Q: What does ML-r²SCAN+rVV10 give for CsSrP$_3$ [Fmmm]?
A: The electron effective mass along the c axis is 0.64 mₑ.

Q: What does ML-r²SCAN+U give for Ca3Co(CO3)4 [I41/a]?
A: The electron effective mass along the c axis is 26.0 mₑ.

Task: estimate the ML-r²SCAN+rVV10 result for Ca2MnO3 [Cmcm].
Answer: electron effective mass along the c axis 0.50 mₑ

Task: estimate the ML-r2SCAN result for YWSbO$_6$ [Ima2].
Answer: electron effective mass along the c axis 2.9 mₑ

Task: estimate the ML-r2SCAN result for Mg$_3$Cd$_6$InHSe$_{11}$ [P4$_3$2$_1$2].
Answer: electron effective mass along the c axis 0.164 mₑ

Task: estimate the ML-r²SCAN+rVV10 result for RaSnTe$_2$ [R-3].
Answer: electron effective mass along the c axis 0.98 mₑ

Q: What does ML-r²SCAN+rVV10 give for C$_4$H$_4$CdS$_4$O$_6$ [P2$_1$/c]?
A: The electron effective mass along the c axis is 4.9 mₑ.

Q: What does ML-r²SCAN+rVV10 give for SrLuLiTe$_3$ [Cmcm]?
A: The electron effective mass along the c axis is 0.76 mₑ.